All values below are estimates from a machine-learned model of what the named method would give, not calculations or measurements. Some random noise has been added.

Estimated HSE06 puts the pair stabilization energy (energy saved by combining two neutral defects into a neutral complex) for the defect formed when the V_Ga defect captures the Cu interstitial in Ga2O3 (C2/m) at about 7.3 eV.
Method: estimated HSE06; property: defect-pair binding energy; structure: substitutional Co on the Cu site and the N_O substitutional defect on neighbouring sites in cuprite Cu2O (remark: all defects neutral); value: 1.65 eV.
Method: estimated HSE06; property: defect-pair binding energy (all species neutral, positive for attraction); structure: a complex of Si at a site normally held by Te and an interstitial Na atom at nearest-neighbour separation in zinc-blende CdTe; value: 1.6 eV.
Modelling the nearest-neighbour pair of an interstitial Li atom and a vacancy on the O sublattice in θ-Al2O3 with estimated HSE06, one finds that the binding energy (cost of moving the two defects far apart, all species neutral) is 1.6 eV.
Turning to the Bi_O substitutional defect and one Hf atom in an interstitial position on neighbouring sites in Al2O3 (R-3c), the estimated HSE06 pair binding strength (energy by which the neutral pair lies below its separate neutral constituents) amounts to 5.9 eV.
